ML estimates for possibly hypothetical materials.

compound, symmetry, system, method, remark, result
hexagonal LaZn5(0001) contact on tetragonal tin monoxide (001), -, -, ML-r²SCAN+rVV10 with HSE06 band edges, this method failed a lab check, electron barrier -0.2 eV
monolayer BiOBr on Ta(111), -, -, ML-r²SCAN+rVV10 with HSE06 band edges, this method failed a lab check, electron barrier -0.7 eV
Pa4Fr8I21F3, No. 21, -, ML-DFT-HSE06, -, estimated band gap 2.4 eV
AlP0.6875As0.3125/AlP0.875As0.125 heterojunction (substrate: GaAs0.75P0.25(001)), -, -, ML-HSE06 + SOC, this method failed a lab check, hole barrier from the first layer into the second 0.1 eV
Ge3O5, No. 15, -, ML-PBEsol+U, -, static permittivity 13
MgGa3Ag3Hg4Te11, P4/mmm, -, ML-DFT-r2SCAN, -, mean lattice thermal conductivity with one isotope of each element at 300 K by the Boltzmann equation in r2SCAN 0.5 W/(m K)
LaH6P3O6, No. 2, at a temperature of 300 K, ML-DFT-r2SCAN, -, isotopically pure lattice thermal conductivity 1.6 W/(m K)
CoB2, No. 59, -, ML-DFT-r2SCAN, -, phonon-limited resistivity at 300 K 21 μΩ cm
hexagonal tungsten diboride (0001) contact on tetragonal Cu2CdSiTe4(110), -, -, ML-r²SCAN+rVV10 with HSE06 band edges, this method failed a lab check, electron barrier 0.6 eV
interface between Sc0.6P0.4O1.9 and gallium nitride, -, -, ML-r²SCAN with hybrid band edges, a learned potential made the glass; this method failed a lab check, electron barrier 3.1 eV
crystalline Pd3Zr on a zirconia substrate, -, -, ML-DFT-r2SCAN, a learned potential made the glass, unrelaxed work of separation 3.1 J/m²
Y2Si3O9, No. 193, (10-10) surface plane, ML-DFT-r2SCAN, -, ionization energy 7.0 eV
TiCdN2, No. 33, -, ML-r²SCANh, -, estimated band gap 3.0 eV
PdLaO2, No. 166, (10-11) surface plane, ML-r²SCAN+U, -, surface energy 0.9 J/m2
Zr, No. 191, dilute Si impurity, ML-DFT-r2SCAN, -, heat of solution from its element -1.0 eV
copper(001)–Al-terminated Ti2AlC(0001) interface, -, -, ML-r²SCAN+rVV10, this method failed a lab check, work of separation 3.4 J/m²